Crystal  Theory  Remark  Dielectric constant κ (static)
amorphous Si82Ca6La7Li5 oxide  ML-r2SCAN  a learned potential made the glass  5.65
glassy Ge₀.₄₄H₀.₃₃B₀.₂₃ (mass density 2.361 g cm⁻³)  ML-r2SCAN  a learned potential made the glass  17.8